Estimated by a model fitted to DFT

surrogate DFT-HSE06 gives F on C's site next to interstitial Li in 4H-SiC (P63mc) a pairing energy (F_{C}^+3 + Li_{i}^+1 -> (F_{C}–Li_{i})^+4, energy cost of separating the pair) of -1.04 eV.